Surrogate-model predictions

formula & functional & remark & separation work [J/m^2] \\
\hline
I4/mmm Pt$_{2}$Si(112)/F$\bar{4}$3m BeTe(110) & estimated r²SCAN+rVV10 & this method failed a lab check: work of separation & 1.36 \\
P63/mmc Ta2AlC(0001) on Fm-3m CoSi2(111) & estimated r²SCAN+rVV10 & - & 4.52 \\
Im-3m Nb(111) on P-4m2 Ga2AsP(001) [zincblende (100)] & estimated r²SCAN+rVV10 & this method failed a lab check: work of separation & 3.69 \\
Fm$\bar{3}$m TiN(100)/C2/c Cu$_{6}$Sn$_{5}$(001) & estimated r²SCAN+rVV10 & - & 1.17 \\
Fd$\bar{3}$m PrMg$_{2}$(100)/P4/mmm FePt(001) & estimated r²SCAN+rVV10 & - & 3.87 \\
Fm$\bar{3}$m HfC(100)/P$\bar{4}$m2 InGaAs$_{2}$(112) [zincblende (110)] & estimated r²SCAN+rVV10 & this method failed a lab check: work of separation & 1.05 \\
I4/mmm ZrH$_{2}$(101)/P$\bar{4}$2$_{1}$c Pd$_{4}$S(100) & estimated r²SCAN+rVV10 & - & 3.1 \\
Fm$\bar{3}$m CaO(100)/P$\bar{4}$m2 HgCdTe$_{2}$(100) [zincblende (110)] & estimated r²SCAN+rVV10 & - & 0.36 \\
P-3m1 SrMg2Bi2(0001) on R-3 CrGeTe3(0001) & estimated r²SCAN+rVV10 & - & 0.43 \\
Pmmn TaNi3(001) on Fd-3m SrPd2(111) & estimated r²SCAN+rVV10 & - & 2.47 \\
Fd$\bar{3}$m HfMo$_{2}$(100)/F$\bar{4}$3m BN(110) & estimated r²SCAN+rVV10 & this method failed a lab check: work of separation & 2.68 \\
P4$_{2}$/m La$_{2}$Pd$_{2}$O$_{5}$(100)/P$\bar{3}$m1 SnSe$_{2}$(0001) & estimated r²SCAN+rVV10 & - & 0.45 \\